Estimates for ideal, clean interfaces

According to ML-predicted r2SCAN+rVV10, the cubic CsF (100)/cubic BaSnO3 (110) interface has a separation work of 0.5 J/m².
At the ML-predicted r2SCAN+rVV10 level, the cubic NiAl (111)/cubic K2Pt (111) interface (remark: this method failed a lab check: work of separation) shows a separation work of 1.7 J/m².
According to ML-predicted r2SCAN+rVV10, the hexagonal Li3P (10-10)/cubic CsBr (110) interface has a separation work of 0.3 J/m².
According to ML-predicted r2SCAN+rVV10, the α-Bi2Ti4O11 (100)/orthorhombic SrNb6O16 (010) interface has a separation work of 0.8 J/m².